Rough figures, taken from calculations and perturbed at random.

The table lists the approximate DFT-r2SCAN relative energy when substituting for Ge in the first Ge atomic layer (main interface site = 0) for Al incorporated on Ge or Si sites at the boundary between the Ge layer and the underlying Si(111) (1.95×10¹⁴/cm²) as about 0.1 eV.
Estimated metastable (+2/+1) charge transition level above the VBM for a Zn_Ga-N_O pair in monoclinic GaInO4Zn (P2/m, modeled as an ordered alloy) (remark: the host may rearrange around N_O–Zn_Ga(+2)) (approximate DFT-HSE06): 1.61 eV.
Method: approximate r2SCAN+rVV10 with HSE06 band edges; property: ΔEv (Cu2WS4 relative to BiTeI); structure: the 2D heterostructure BiTeI/Cu2WS4 (remark: this method failed a lab check: barrier for holes); value: -0.03 eV.
At the approximate DFT-HSE06 level, the binding energy (positive = bound) for Si_Zr[0] + O_i[−2] → (Si_Zr-O_i)[−2] for Si on Zr's site next to interstitial O in monoclinic ZrO2 (P21/c) is about 1.13 eV.
For the interfacial segregation energy relative to bulk In0.5Al0.5As of N in place of As at the interface of In0.5Al0.5As on In0.5Ga0.5As(001) (1.44×10¹⁴ per cm²), approximate DFT-HSE06 yields about -0.03 eV.
What does approximate DFT-HSE06 give for the (+1/−1) charge transition level above the VBM of interstitial H next to interstitial O in bixbyite In2O3 (Ia-3)? 2.1 eV.
At the approximate r2SCAN+rVV10 with HSE06 band edges level, the ΔEv (MoTe2 relative to AlN) for hexagonal AlN(0001)A with a hexagonal MoTe2(0001) overlayer is 0.9 eV.
Evaluating the segregation energy ΔE_seg vs. bulk for the In-on-Si defect in atomic layer 4 (site 6, next to 4 Si atoms) of the Si/amorphous Ti0.50Si0.50 junction, wide sample 8 with approximate HSE06 (VASP, unrelaxed) gives about -0.81 eV.
According to approximate DFT-HSE06, the binding energy (positive = bound) for Al_Si[−1] + C_i[0] → (Al_Si-C_i)[−1] for a C_i-Al_Si pair in Si-I (remark: Al_Si–C_i can rearrange into a lower defect) equals about 0.34 eV.
Based on approximate r2SCAN+rVV10, the unrelaxed W_sep for monolayer Bi2Te3 on NiTe2 is estimated at about 0.95 J/m2.
The approximate DFT-HSE06 prediction for the binding energy (positive = bound) for neutral defects of a H_i-N_O pair in monoclinic O2Zr is about 5.26 eV.
Next is R-3m GeSb2Te4(0001) on P-3m1 SrZn2As2(0001), where approximate r2SCAN+rVV10 with HSE06 band edges puts the ΔEv (GeSb2Te4 relative to SrZn2As2) at about -0.5 eV.
In the approximate DFT-HSE06 description of Ge on Si's site next to Sc on Si's site in 4H-SiC (P63mc), the binding energy (positive = bound) for neutral defects is 0.28 eV.
[approximate DFT-HSE06] The (+1/0) charge transition level below the CBM for a Te_Si-B_Si pair in Si-I is -0.2 eV.
In this work, the diffusion activation energy Q for vacancy-assisted diffusion of substitutional Mg on Al sites in fcc Al (Fm-3m) at the approximate DFT-r2SCAN level is 0.83 eV.
Applied to Pnnm FeSe2(101) on P31c Ge3N4(10-10), approximate r2SCAN+rVV10 with HSE06 band edges gives the ΔEv (FeSe2 relative to Ge3N4) as 0.08 eV.
System: C on Al's site next to a vacancy of O in α-Al2O3 (R-3c) (remark: C_Al–v_O(-2) can rearrange into a lower defect; C_Al–v_O(-4) can rearrange into a lower defect; C_Al–v_O(-4) may not be converged; C_Al–v_O can rearrange into a lower defect; the host may rearrange around C_Al–v_O(-4)); functional: approximate DFT-HSE06; (−2/−4) charge transition level below the CBM: about 1.3 eV.
In the approximate r2SCAN+rVV10 with HSE06 band edges description of cubic Li2AgSb(110) with a tetragonal Ca4As2O(001) overlayer, the ΔEc (Ca4As2O relative to Li2AgSb) is about -0.5 eV.
